compound & symmetry & case & theory & remark & result \\
\hline
InAs0.625P0.375/CdS on InP(001) & - & - & ML-HSE06 with spin–orbit coupling & this method failed a lab check & band offset VBM(InAs$_{0.625}$P$_{0.375}$) − VBM(CdS) 1.29 eV \\
orthorhombic La$_9$Gd$_3$V$_6$Co$_2$ & Cmmm & - & ML-DFT-r2SCAN & - & heat of formation 0.12 eV per atom \\
melt-quenched amorphous 86GeO$_2$-14SiO$_2$ (mol%) & - & - & ML-r²SCAN+rVV10 & a learned potential made the glass & Young's modulus of elasticity 45.7 GPa \\
orthorhombic VCd$_2$Sn$_6$Cl$_{18}$ & Pmmm & - & ML-r²SCAN+U+rVV10 & - & hole effective mass m$_h$* 8.8 m_e \\
rhombohedral ScAm$_3$O$_6$ & R-3 & neutral O vacancy defect, in the oxygen-rich limit & ML-DFT-r2SCAN & - & formation energy 5.65 eV \\
tetragonal ScNb$_4$Te$_4$ & I4/m & neutral Nb vacancy defect, in the niobium-rich limit & ML-r²SCAN+rVV10 & - & formation energy 1.09 eV \\
melt-quenched amorphous 97.4ZrO$_2$-2.6K$_2$O (mol%) & - & - & ML-r²SCAN+rVV10 & a learned potential made the glass & density 5.40 g/cm^3 \\
hexagonal PbAl$_2$C & P6$_3$/mmc & - & ML-DFT-r2SCAN & - & ρ(300 K) 14.5 uOhm cm \\
melt-quenched amorphous Hf$_{0.71}$Al$_{0.29}$O$_{1.467}$N$_{0.259}$ & - & - & ML-r²SCAN+rVV10 & a learned potential made the glass & ΔE$_{form}$ -3.27 eV per atom \\
orthorhombic SnO$_2$ & Pbcn & Al at the Sn position & ML-DFT-HSE06 & further charges may be stable & transition level ε(+/0) measured from the VBM 0.72 eV \\
cubic CdBe$_3$Se$_4$ & P-43m & - & ML-DFT-r2SCAN & - & predicted energy band gap 3.01 eV \\
cubic Zr$_2$ScSb$_3$Pt$_3$ & F-43m & - & ML-DFT-r2SCAN & - & optical permittivity ε$_{opt}$ 16.7 \\
P-3m1 ZrTe2(0001) on R-3m RbTmO2(10-14) & - & - & ML-r²SCAN+rVV10 & this method failed a lab check & work of separation 0.36 J/m^2 \\
orthorhombic Pd$_7$Bi$_4$ & P2$_1$2$_1$2 & (001) facet & ML-DFT-r2SCAN & - & E$_{surf}$ 0.79 J/m^2 \\
ZrIr$_3$ on top of AlSb(001) & - & - & ML-DFT-r2SCAN & - & interfacial energy 0.57 J/m^2 \\
LaZn$_5$ on top of ZnS(001) & - & - & ML-r²SCAN with HSE06 band edges & this method failed a lab check & Schottky barrier Φ$_n$ 0.85 eV \\